Provenance: each value below was estimated by a machine-learned model emulating the named method, and none was calculated or measured. Some random noise has been added.

The ML-predicted r2SCAN data give the interfacial segregation energy (energy at the preferred interface site, taking the semiconductor interior as zero) for the HfB2/Si(001) interface with a substitutional Sb atom (remark: an idealized interface) as -0.7 eV.
With ML-predicted r2SCAN, the interface segregation energy (lowest-energy interface site minus semiconductor bulk site) for the Pt_i defect located at the Si(001)/amorphous Sc0.9Al0.1O1.5 boundary (remark: an idealized interface; a learned potential made the glass) is -0.6 eV.
With exchange and correlation described by ML-predicted r2SCAN, the interfacial segregation energy (energy at the preferred interface site, taking the semiconductor interior as zero) for the Sn (white tin)/Ge(111) heterointerface hosting the Ti_i defect (remark: an idealized interface) is -2.3 eV.
What does ML-predicted r2SCAN give for the interface segregation energy (lowest-energy interface site minus semiconductor bulk site) of the ScSi/Si(111) heterointerface hosting substitutional P on the Si site (remark: an idealized interface)? about -0.8 eV.
When S at an interstitial site at the plane of contact between Ta2Si and Si(001) (remark: an idealized interface) is treated with ML-predicted r2SCAN, the segregation energy per dopant atom is about -2.7 eV.
The entry for W at an interstitial site at the junction of Sc3Si5 and Si(001) (remark: an idealized interface) records the ML-predicted r2SCAN dopant segregation energy as about -2.0 eV.
Applied to N on a host lattice site in the interfacial region of NbN/Ge(001) (remark: an idealized interface), ML-predicted r2SCAN gives the interfacial dopant segregation energy as -1.8 eV.
For the segregation energy per atom (most stable interface position minus a position inside the semiconductor) of an interstitial Cr atom placed at the Nb3Ge-on-Si(001) interface (remark: an idealized interface), ML-predicted r2SCAN yields about -2.1 eV.
With the ML-predicted r2SCAN functional, the energy of segregation (dopant at the optimal interface site minus dopant in the semiconductor) for one Sc atom in an interstitial position at the buried interface of PtGe2-covered Si(110) (remark: an idealized interface) works out to -3.4 eV.
With the ML-predicted r2SCAN functional, the segregation energy (energy change on moving the dopant from inside the semiconductor to its most stable interface site) for the Pt3Si (cementite type)/Ge(001) heterointerface hosting B at an interstitial site (remark: an idealized interface) works out to -4.1 eV.
Question: For Ge occupying one Si site at the interface that Si(001) forms with Hf5Ge3 (Mn5Si3 type) (remark: an idealized interface), what is the interfacial segregation energy (energy at the preferred interface site, taking the semiconductor interior as zero) in ML-predicted r2SCAN? Answer: -0.2 eV.
We consider one Te atom in place of a host Si atom at the interface that Si(111) forms with VRh3 (remark: an idealized interface), for which the ML-predicted r2SCAN interface segregation energy (referenced to the dopant inside the semiconductor, negative if the best interface site attracts it) is about -1.8 eV.
